# ML estimates for materials that may not exist

Calculations on the interface between VP and In$_2$AsP(001) with ML-DFT-r2SCAN yield an interface energy of 1.4 J/m².
Calculations on La4MnS7 (Cm) with ML-r2SCAN+rVV10 yield a hole mass of 2.4 m_e.
Calculations on the calcium hafnium arsenide CaHfAs$_2$ (R$\bar{3}$m) with ML-DFT-r2SCAN yield a plasma frequency of 2.1 eV.
With ML-DFT-HSE06, we obtain for the lead lutetium oxide PbLu$_2$O$_4$ (Pcc2) an estimated band gap of 3.6 eV.